Surrogate-model predictions

NiSi(011) [Pnma]/WC(101̄0) [P6̄m2] interface
functional: ML-r2SCAN+rVV10
ideal work of separation (W_sep): 3.08 J m⁻²

BaMoO₃(100) [Pm3̄m]/TiTc(100) [Pm3̄m] interface
functional: ML-r2SCAN+rVV10
ideal work of separation (W_sep): 3.22 J m⁻²